# Approximate values from a learned model for possibly hypothetical materials (not first-principles results)

[ML-r²SCAN+rVV10] LaSb5Y4 (space group P-42_1m, no. 113): predicted Eg (with SOC) = 0.00 eV
[ML-HSE06] Al2SrTe4 (space group P2/m, no. 10): predicted Eg (with SOC) = 1.86 eV
[ML-r²SCAN] As3Cu4SnZn2 (space group P-4m2, no. 115): predicted Eg (with SOC) = 0.00 eV
[ML-HSE06] GaKMgP2 (space group I-4m2, no. 119): predicted Eg (with SOC) = 1.74 eV
[ML-r²SCAN] Ca2PtSr (space group Cmcm, no. 63): predicted Eg (with SOC) = 0.00 eV
[ML-HSE06] As2CaMgSr (space group Cmc2_1, no. 36): predicted Eg (with SOC) = 1.55 eV
[ML-HSE06] In4CaSe7 (space group Pc): predicted Eg (with SOC) = 2.05 eV
[ML-r²SCAN] Ag17Au2Li5Pd12Po3 (space group P4/mmm, no. 123): predicted Eg (with SOC) = 0.00 eV
[ML-HSE06] C5H9O4SiSn (space group Pna21): predicted Eg (with SOC) = 5.38 eV
[ML-HSE06] CaN2O12W2 (space group P2_1/c, no. 14): predicted Eg (with SOC) = 4.69 eV
[ML-HSE06] ordered Cs0.5Rb1.5Mo5O16 (space group P2_1, no. 4): predicted Eg (with SOC) = 4.23 eV
[ML-HSE06] Zr5Ga6Cu5Ag5As9 (space group Cmcm): predicted Eg (with SOC) = 0.00 eV
[ML-r²SCAN] Ga3NbRh4 (space group P4/mmm, no. 123): predicted Eg (with SOC) = 0.00 eV
[ML-r²SCAN] As2CoSr (space group P-31m, no. 162): predicted Eg (with SOC) = 0.00 eV
[ML-r²SCAN] Bi2ThTi3W (space group I4/mcm, no. 140): predicted Eg (with SOC) = 0.00 eV
[ML-r²SCAN] Pt6YZn (space group Fmmm, no. 69): predicted Eg (with SOC) = 0.00 eV